Surrogate-model predictions

Compound, Method, Remark, Interfacial work of separation [J/m2]
hexagonal MgB2(0001) on 1T'-MoTe2(001), ML-predicted r2SCAN+rVV10, -, 0.85
Pm-3m NbIr3(100) on I4/mmm Ba2ZrO4(001), ML-predicted r2SCAN+rVV10, this method failed a lab check: work of separation, 1.43
Cmcm ZrGe2(001) on Pm-3m NdCd(110), ML-predicted r2SCAN+rVV10, -, 2.08
cubic AcH2(110) on cubic Ta3Al2C(110), ML-predicted r2SCAN+rVV10, -, 1.97